Machine-learning estimates, not calculations

Ni(001) on Ti-ended CaTiO3(010) (orthorhombic perovskite structure) | surrogate r²SCAN+rVV10 (remark: this method failed a lab check: a work of adhesion's change between two substrates) | work of separation 1.79 J m⁻²
lithium iodide (110)/potassium telluride (110) interface | surrogate r²SCAN+rVV10 | work of separation 0.47 J m⁻²
Pm-3m Cu3Au(100) on I-42m Zr3GeO8(001) | surrogate r²SCAN+rVV10 (remark: this method failed a lab check: work of separation) | work of separation 1.25 J m⁻²
Ti2AlC(0001)/strontium carbonate (001) interface | surrogate r²SCAN+rVV10 (remark: this method failed a lab check: work of separation) | work of separation 1.03 J m⁻²
niobium digermanide (0001)/SrCuAs(10-10) interface | surrogate r²SCAN+rVV10 (remark: this method failed a lab check: work of separation) | work of separation 1.71 J m⁻²
film of gold(111) on tantalum monoboride (101) | surrogate r²SCAN+rVV10 (remark: this method has passed no lab check, and failed one on pairs that react) | work of separation 2.88 J m⁻²
TaRu(110)/silver aluminum sulfide (110) interface | surrogate r²SCAN+rVV10 (remark: this method failed a lab check: work of separation) | work of separation 2.06 J m⁻²
titanium monoselenide (10-10)/calcium hydride (100) interface | surrogate r²SCAN+rVV10 (remark: this method failed a lab check: work of separation) | work of separation 1.78 J m⁻²
lutetium monosulfide (100)/lead sulfide (100) interface | surrogate r²SCAN+rVV10 (remark: this method failed a lab check: work of separation) | work of separation 1.09 J m⁻²
Fm-3m Ag(111) on Cmcm Pd3S(001) | surrogate r²SCAN+rVV10 | work of separation 2.07 J m⁻²
ZrW2(110)/VTc(100) interface | surrogate r²SCAN+rVV10 | work of separation 5.76 J m⁻²
sodium(100)/titanium aluminide (110) interface | surrogate r²SCAN+rVV10 | work of separation 0.88 J m⁻²